1. Tl₂AsF₅ (No. 63): ML-DFT-HSE06 predicted energy gap 4.76 eV
2. Y₃Mg₂Ir₃Zn (No. 38): ML-DFT-r2SCAN predicted energy gap 0.00 eV
3. MgSiO₂(ReO₃) (No. 160): ML-r2SCAN+rVV10 predicted energy gap 1.49 eV
4. Zn8PoS7 (F-43m), interstitial Po: ML-DFT-HSE06 (remark: further charges may be stable) (+1/0) donor level above the valence band 0.64 eV